Surrogate-model predictions

Within ML-predicted HSE, an Al–Li defect pair (Al_Ge–Li_Ge) in α-quartz germanium dioxide is found to have an association energy for neutral defects (positive = bound) of 1.77 eV.
Within surrogate HSE, a P–Se defect pair (P_As–Se_As) in gallium arsenide (GaAs) is found to have an association energy for P_As^{0} + Se_As^{+} ⇌ (P_As–Se_As)^{+} (positive = bound) of -0.01 eV.
A Nb–vacancy defect pair (Nb_Ce–V_Ce) in ceria (CeO2) was studied in ML-predicted HSE, where its association energy for Nb_Ce^{+} + V_Ce^{+} ⇌ (Nb_Ce–V_Ce)^{2+} (positive = bound) equals 0.43 eV.
A Ta–C defect pair (Ta_Hf–C_i) in zircon-type hafnium silicate was studied in ML-predicted HSE, where its association energy for Ta_Hf^{0} + C_i^{2-} ⇌ (Ta_Hf–C_i)^{2-} (positive = bound) equals 1.36 eV.
A Mg–O defect pair (Mg_Zr–O_i) in ordered Hf0.5Zr0.5O2 [Pc] (ordered alloy) was studied in estimated HSE, where its association energy for Mg_Zr^{2-} + O_i^{0} ⇌ (Mg_Zr–O_i)^{2-} (positive = bound) equals 0.49 eV.
Within surrogate HSE, Ca on Hf's site next to interstitial Mn in monoclinic HfO2 [P21/c] is found to have an association energy for neutral defects (positive = bound) of 5.23 eV.
Within ML-HSE, a Mn–O defect pair (Mn_i–O_i) in silicon (Si) is found to have an association energy for Mn_i^{+} + O_i^{0} ⇌ (Mn_i–O_i)^{+} (positive = bound) of 0.83 eV.
Within ML-HSE, Y on Ga's site next to Zr on Ga's site in beta-Ga2O3 [C2/m] is found to have an association energy for Fermi level at the conduction band minimum (positive = bound) of 0.07 eV.
A Ge–C defect pair (Ge_Sc–C_i) in bixbyite scandium oxide was studied in ML-predicted HSE, where its association energy for Fermi level in the middle of the gap (positive = bound) equals 0.92 eV.
A Sb–Cl defect pair (Sb_Ge–Cl_i) in germanium (Ge) was studied in ML-estimated HSE, where its association energy for Fermi level at the valence band maximum (positive = bound) equals -0.3 eV.
An As–Si defect pair (As_O–Si_Zn) in zinc oxide (ZnO) was studied in ML-predicted HSE, where its association energy for As_O^{-} + Si_Zn^{2+} ⇌ (As_O–Si_Zn)^{+} (positive = bound) equals 1.49 eV.
Within ML-HSE, an Al–Sc defect pair (Al_Ti–Sc_Ti) in anatase titanium dioxide [I41/amd] is found to have an association energy for Al_Ti^{0} + Sc_Ti^{+} ⇌ (Al_Ti–Sc_Ti)^{+} (positive = bound) of 0.66 eV.
An O–Be defect pair (O_C–Be_i) in diamond (carbon) was studied in ML-HSE, where its association energy for O_C^{0} + Be_i^{0} ⇌ (O_C–Be_i)^{0} (positive = bound) equals 3.77 eV.
A Ni–Ni defect pair (Ni_i–Ni_i) in cadmium telluride (CdTe) was studied in ML-predicted HSE, where its association energy for Ni_i^{0} + Ni_i^{+} ⇌ (Ni_i–Ni_i)^{+} (positive = bound) equals 0.17 eV.
A vacancy–Cu defect pair (V_N–Cu_i) in sinoite (disilicon dinitride oxide) was studied in ML-HSE, where its association energy for V_N^{+} + Cu_i^{+} ⇌ (V_N–Cu_i)^{2+} (positive = bound) equals 0.14 eV.
P on C's site next to Re on C's site in 4H-SiC [P63mc] was studied in ML-estimated HSE, where its association energy for P_C^{+} + Re_C^{+} ⇌ (P_C–Re_C)^{2+} (positive = bound) equals -0.29 eV.
Within ML-predicted HSE, a Ga–Mn defect pair (Ga_Zr–Mn_Zr) in m-zirconia is found to have an association energy for Ga_Zr^{-} + Mn_Zr^{2-} ⇌ (Ga_Zr–Mn_Zr)^{3-} (positive = bound) of -0.21 eV.
Within ML-predicted HSE, a pair made of a Be interstitial defect and Cu incorporated on the B sublattice in h-boron nitride [P6₃/mmc] is found to have an association energy for neutral defects (positive = bound) of 6.75 eV.
A Ga–Ga defect pair (Ga_La–Ga_O) in hexagonal lanthanum oxide was studied in ML-HSE, where its association energy for Ga_La^{0} + Ga_O^{3+} ⇌ (Ga_La–Ga_O)^{3+} (positive = bound) equals 1.88 eV.
A defect pair of an interstitial Cu atom and an interstitial vanadium atom in alpha-quartz silica was studied in ML-predicted HSE, where its association energy for Cu_i^{2+} + vanadium_i^{2+} ⇌ (Cu_i–vanadium_i)^{4+} (positive = bound) equals -2.08 eV.
A Se–F defect pair (Se_Ge–F_i) in zinc-blende Si0.5Ge0.5 [F-43m] (ordered alloy) was studied in estimated HSE, where its association energy for neutral defects (positive = bound) equals 1.5 eV.
A Ga–Ge defect pair (Ga_O–Ge_In) in c-indium oxide was studied in ML-HSE, where its association energy for Fermi level at the host's own trapped hole's level (positive = bound) equals -0.95 eV.
A Cd–K defect pair (Cd_In–K_i) in indium phosphide (InP) was studied in ML-estimated HSE, where its association energy for Cd_In^{-} + K_i^{+} ⇌ (Cd_In–K_i)^{0} (positive = bound) equals 0.45 eV.
Within ML-HSE, a Cl–Cr defect pair (Cl_i–Cr_i) in aluminum nitride (AlN) is found to have an association energy for Cl_i^{+} + Cr_i^{2+} ⇌ (Cl_i–Cr_i)^{3+} (positive = bound) of -0.57 eV.
A Br–Zr defect pair (Br_O–Zr_La) in rhombohedral perovskite lanthanum aluminate was studied in ML-predicted HSE, where its association energy for Br_O^{+} + Zr_La^{0} ⇌ (Br_O–Zr_La)^{+} (positive = bound) equals 0.48 eV.
Within ML-predicted HSE, interstitial Be next to interstitial Ni in wurtzite GaN [P63mc] is found to have an association energy for Be_i^{2+} + Ni_i^{+} ⇌ (Be_i–Ni_i)^{3+} (positive = bound) of -0.91 eV.
An As–Sn defect pair (As_O–Sn_Y) in cubic yttrium oxide [Ia-3] was studied in ML-HSE, where its association energy for As_O^{+} + Sn_Y^{+} ⇌ (As_O–Sn_Y)^{2+} (positive = bound) equals 0.89 eV.
Within ML-estimated HSE, an Al–P defect pair (Al_Sn–P_O) in α-tin monoxide is found to have an association energy for neutral defects (positive = bound) of 0.9 eV.
Within ML-estimated HSE, a Li–Fe defect pair (Li_Mg–Fe_i) in magnesium oxide (MgO) is found to have an association energy for Fermi level at the valence band maximum (positive = bound) of 1.54 eV.
A Nb–Sn defect pair (Nb_In–Sn_Ga) in CuAu-I ordered In0.5Ga0.5As (ordered alloy) was studied in ML-HSE, where its association energy for Nb_In^{2+} + Sn_Ga^{+} ⇌ (Nb_In–Sn_Ga)^{3+} (positive = bound) equals -0.49 eV.
Within ML-HSE, a Nb–Zn defect pair (Nb_Zn–Zn_O) in IGZO (InGaZnO4) [P2/m] (ordered alloy) is found to have an association energy for neutral defects (positive = bound) of 3.01 eV.
A Ti–Be defect pair (Ti_Al–Be_i) in alpha-alumina [R-3c] was studied in ML-estimated HSE, where its association energy for Ti_Al^{-} + Be_i^{0} ⇌ (Ti_Al–Be_i)^{-} (positive = bound) equals 0.93 eV.